{"compound": "strontium dysprosium oxide (SrDy₂O₄)", "space_group": "Pnma, orthorhombic", "method": "ML-r2SCAN", "single-crystal elastic constant C44 [GPa]": 67.7}
{"compound": "dysprosium rhodium boride (Dy₃Rh₇B₂)", "space_group": "P6₃/mmc, hexagonal", "method": "ML-r2SCAN", "single-crystal elastic constant C44 [GPa]": 54.0}
{"compound": "MgRh4Ag3", "space_group": "P4/mmm", "method": "ML-r2SCAN", "single-crystal elastic constant C44 [GPa]": 86.8}
{"compound": "Zr2Al3", "space_group": "Cmcm", "method": "ML-r2SCAN", "single-crystal elastic constant C44 [GPa]": 85.4}
{"compound": "strontium scandium zinc arsenide (Sr₂ScZn₄As₃)", "space_group": "P4̄m2, tetragonal", "method": "ML-r2SCAN", "single-crystal elastic constant C44 [GPa]": 32.0}
{"compound": "Ga₃Ir₂₁Mg₄Mn₃Pt₉", "space_group": "P2, monoclinic", "method": "ML-r2SCAN", "single-crystal elastic constant C44 [GPa]": 136.3}
{"compound": "C₁₂CrMg₂Ti₃V₆", "space_group": "R3m, rhombohedral", "method": "ML-r2SCAN", "single-crystal elastic constant C44 [GPa]": 160.5}
{"compound": "Ge₂O₉Ra₃Zr", "space_group": "P3̄m1, trigonal", "method": "ML-r2SCAN", "single-crystal elastic constant C44 [GPa]": 109.3}
{"compound": "LiSr2PH2", "space_group": "Pnma", "method": "ML-r2SCAN", "single-crystal elastic constant C44 [GPa]": 28.1}
{"compound": "Ba₄Bi₁₂Ca₄LaY", "space_group": "Cmc2₁, orthorhombic", "method": "ML-r2SCAN", "single-crystal elastic constant C44 [GPa]": 19.5}
{"compound": "Y2ScRhPt2Ge3", "space_group": "Amm2", "method": "ML-r2SCAN", "single-crystal elastic constant C44 [GPa]": 61.4}
{"compound": "intermetallic Sr₂Pd", "space_group": "C2/m, monoclinic", "method": "ML-r2SCAN", "single-crystal elastic constant C44 [GPa]": 13.8}
{"compound": "intermetallic Sn₃Pd₂Ga", "space_group": "Fd3̄m, cubic", "method": "ML-r2SCAN", "single-crystal elastic constant C44 [GPa]": 22.8}
{"compound": "Sc2Au3Si", "space_group": "Pmm2", "method": "ML-r2SCAN", "single-crystal elastic constant C44 [GPa]": 49.4}
{"compound": "intermetallic Rh₅AgIn₄", "space_group": "P4/mmm, tetragonal", "method": "ML-r2SCAN", "single-crystal elastic constant C44 [GPa]": 90.2}
{"compound": "GeIn2Al", "space_group": "Amm2", "method": "ML-r2SCAN", "single-crystal elastic constant C44 [GPa]": 17.0}
{"compound": "Sr2CuO2I", "space_group": "P21/m", "method": "ML-r²SCAN+rVV10", "single-crystal elastic constant C44 [GPa]": 15.1}
{"compound": "Ba₉Fe₂Ir₆Mg₃₀Zn₆", "space_group": "R3m, rhombohedral", "method": "ML-r2SCAN", "single-crystal elastic constant C44 [GPa]": 19.0}
{"compound": "Pt₂S₂SeTh₆", "space_group": "P6₃/mmc, hexagonal", "method": "ML-r2SCAN", "single-crystal elastic constant C44 [GPa]": 47.7}
{"compound": "calcium yttrium scandium oxide (Ca₇YScO₁₀)", "space_group": "C2, monoclinic", "method": "ML-r2SCAN", "single-crystal elastic constant C44 [GPa]": 79.6}
{"compound": "Au₃Cu₄Ge₃Sc₃", "space_group": "C2/m, monoclinic", "method": "ML-r2SCAN", "single-crystal elastic constant C44 [GPa]": 56.6}
{"compound": "nickel ruthenium aluminum silicide (Ni₃RuAl₃Si₂)", "space_group": "P6̄2m, hexagonal", "method": "ML-r2SCAN", "single-crystal elastic constant C44 [GPa]": 91.7}
{"compound": "vanadium iridium arsenide (V₆IrAs)", "space_group": "Pm3̄, cubic", "method": "ML-r2SCAN", "single-crystal elastic constant C44 [GPa]": 96.5}
{"compound": "intermetallic ScRh₂Bi", "space_group": "I4/mmm, tetragonal", "method": "ML-r2SCAN", "single-crystal elastic constant C44 [GPa]": 53.7}